Estimated by a model fitted to DFT

Task: estimate the surrogate HSE06 result for Mg on Ge's site next to interstitial Be in rutile GeO2.
Answer: binding energy for Mg_Ge(-1) + Be_i(+2) → Mg_Ge–Be_i(+1) 1.63 eV

Task: estimate the ML-estimated HSE06 result for Ge occupying one Si site in the first coordination shell of the Mn_i defect in diamond cubic Si (space group Fd-3m).
Answer: binding energy of the +2 complex -0.01 eV

Q: What does surrogate HSE06 give for Bi on the C site paired with an O atom at an interstitial site in 4H-SiC?
A: The charge-conserving binding energy for Bi_C(+1) + O_i(+1) → Bi_C–O_i(+2) is 0.22 eV.

Task: estimate the ML-estimated HSE06 result for Na on the B sublattice as a nearest neighbour of Y substituting for B in bulk hexagonal BN.
Answer: binding energy (Fermi level at mid-gap) 1.36 eV

Task: estimate the estimated HSE06 result for a complex of a N atom occupying a C site and interstitial F in C (space group Fd-3m).
Answer: neutral-state association energy 5.68 eV

Q: What does ML-estimated HSE06 give for Ge on the Zn site paired with substitutional Na on the Zn sublattice in cubic ZnS?
A: The reaction energy gain for Ge_Zn(0) + Na_Zn(-1) → Ge_Zn–Na_Zn(-1) is 0.21 eV.

Q: What does ML-predicted HSE06 give for Hf on Si's site next to a vacancy of Si in β-Si3N4?
A: The binding energy (positive if they attract) (Hf_Si(0) + v_Si(-1) → Hf_Si–v_Si(-1)) is 1.49 eV.

Task: estimate the surrogate HSE06 result for a complex of substitutional arsenic on the aluminum sublattice and beryllium substituting for lanthanum in rhombohedral LaAlO3.
Answer: binding energy (positive if they attract) (As_Al(0) + Be_La(-1) → As_Al–Be_La(-1)) 0.62 eV